Machine-learning estimates, not calculations

YNi2(111) on top of CuTe(001) by surrogate r2SCAN+rVV10 → separation work 2.05 J/m^2
BaF2(110) on top of Zn2V2O7(021) by surrogate r2SCAN+rVV10 → separation work 0.18 J/m^2
Li(100) on top of Zr3Al3C5(0001) by surrogate r2SCAN+rVV10 → separation work 1.77 J/m^2
Fd-3m YNi2(110) on Fm-3m Pt(111) by surrogate r2SCAN+rVV10 → separation work 4.77 J/m^2